Estimates, from a fitted model

Columns: ML-estimated band-gap energy [eV]; ML-estimated Young's modulus [GPa]
Na$_{0.25}$K$_{1.75}$SiF$_{6}$, 9.8 26.5
Bi0.55Dy0.45VO4, 2.6 109
HgICl, 3.1 16.2
In0.84Te0.67Sn0.33, 0.32 46.4
Ca4V6O19 (P-1), 2.5 101
KLi2.76Na0.24GeO4, 5.5 80
K$_{1.97}$Cs$_{0.03}$CdSe$_{2}$O$_{6}$, 4.8 52
Ga$_{0.07}$Cd$_{0.95}$Sb$_{0.05}$Te$_{0.93}$, 1.3 38.8
BaNi$_{2}$SiSe$_{4}$, 1.2 62
Mg$_{0.05}$Mn$_{0.95}$SiN$_{2}$, 3.6 235
Bi2Te2.5Se0.5 (R-3m), 0.23 49.0
Cd$_{4}$As$_{1.5}$P$_{0.5}$Br$_{3}$, 2.0 37.0
Rb$_{4}$BaAs$_{2}$Se$_{8}$ (Ibam), 1.9 21.9
AgSn$_{2}$I$_{5}$, 1.9 22.8
YFe$_{3}$(BO$_{3}$)$_{4}$ (R32), 2.7 166
Cs$_{3}$Bi$_{1.11}$Sb$_{0.89}$Br$_{9}$, 2.4 18.5
La$_{2}$BaRuO$_{6}$, 1.0 116
PdK$_2$I$_6$, 1.1 13.4
ZnOP$_{0.004}$As$_{0.016}$, 3.3 116
Ga$_{3}$As$_{1.05}$P$_{1.95}$, 2.1 129
InGe$_{0.2}$P$_{2.8}$, 1.3 78
Cu$_{9}$Ag$_{4}$Sn$_{3}$Se$_{14}$, 0.63 49.9
SrLa2MgS5, 2.9 86
Li$_{5}$BiS$_{3}$I$_{2}$, 2.0 33.9